Calculated results with some random noise added

approximate HSE06 gives the F-on-O substitution immediately neighbouring a single Sr atom replacing Hf in monoclinic HfO2 (remark: at or just beyond a band edge in HSE06) a -1/-2 ionization level above the VBM of 6.24 eV.
approximate HSE06 gives Ta on Hf's site next to a vacancy of Zr in Hf0.5Zr0.5O2 in hafnia's polar orthorhombic form, with Hf and Zr in alternate (001) planes (remark: Ta_Hf–v_Zr(+1) can rearrange into a lower defect; the host may rearrange around Ta_Hf–v_Zr(+1); the host may rearrange around Ta_Hf–v_Zr(0); Ta_Hf–v_Zr can rearrange into a lower defect) a ε(+1/0) above the valence band maximum of 1.93 eV.